Neural-network predictions (not simulated directly).

ML-RPBE run on Ca6Ga2Bi (Immm), (110) surface finished: adsorption energy of H by RPBE = -0.67 eV
ML-r2SCAN+rVV10 run on BaLaCuSe3 (1 0 1) surface (Pnma, no. 62), from the bulk band edges finished: ionization potential = 5.41 eV
ML-r2SCAN run on Dy5Mg18Ga7Co5 (I4/mmm, no. 139) finished: shear modulus = 39.5 GPa
ML-r2SCAN+rVV10 run on amorphous Ge60Se19S11Te10 (remark: a learned potential made the glass) finished: Young's modulus = 41.9 GPa